Surrogate-model predictions for materials that may not exist:

amorphous Y26.6Zr10.2Hf4.1O40.2N18.9 by ML-r2SCAN+rVV10 (remark: a learned potential made the glass) → elastic modulus (E) 119 GPa
amorphous Hf63Zn21Sb16 oxide by ML-r2SCAN+rVV10 (remark: a learned potential made the glass) → elastic modulus (E) 130 GPa
amorphous Pb-Lu-Y-Si-O (cation ratio Pb:Lu:Y:Si = 51:18:16:15) by ML-r2SCAN+rVV10 (remark: a learned potential made the glass) → elastic modulus (E) 49.9 GPa
amorphous Te-Si-Zn-W-O (cation ratio Te:Si:Zn:W = 42:26:16:16) by ML-r2SCAN+rVV10 (remark: a learned potential made the glass) → elastic modulus (E) 49.9 GPa
amorphous germanium-selenium-sulfur (3 at.% Ge, 7 at.% Se and 90 at.% S) by ML-r2SCAN+rVV10 (remark: a learned potential made the glass) → elastic modulus (E) 10.6 GPa
amorphous antimony-tellurium-selenium (46 at.% Sb, 21 at.% Te and 33 at.% Se) by ML-r2SCAN+rVV10 (remark: a learned potential made the glass) → elastic modulus (E) 21.0 GPa
amorphous iron-silicon-boron (68 at.% Fe, 7 at.% Si and 25 at.% B) by ML-r²SCAN (remark: a learned potential made the glass; the modulus is about 15% above a fully relaxed glass's) → elastic modulus (E) 193 GPa
amorphous Si24.4Bi6.7Y5.9O53.5N9.4 by ML-r2SCAN+rVV10 (remark: a learned potential made the glass) → elastic modulus (E) 84 GPa
amorphous germanium-silicon-antimony-tellurium (49 at.% Ge, 12 at.% Si, 3 at.% Sb and 36 at.% Te) by ML-r2SCAN+rVV10 (remark: a learned potential made the glass) → elastic modulus (E) 40.7 GPa
amorphous Si23.4B7.5Sr4.9Al1.9O55.5N6.9 by ML-r2SCAN+rVV10 (remark: a learned potential made the glass) → elastic modulus (E) 66 GPa
amorphous Nb-La-Ge-O (cation ratio Nb:La:Ge = 48:41:11) by ML-r2SCAN+rVV10 (remark: a learned potential made the glass) → elastic modulus (E) 76 GPa
amorphous Ge26.1Y9.5Al4O36.2N24.2 by ML-r2SCAN+rVV10 (remark: a learned potential made the glass) → elastic modulus (E) 111 GPa